# ML estimates for real and hypothetical materials (not simulated directly)

With ML-RPBE, we obtain for the (001) surface plane of orthorhombic LaMg4Cu intermetallic (Pmma) a hydrogen adsorption energy calculated with the RPBE functional of -0.56 eV.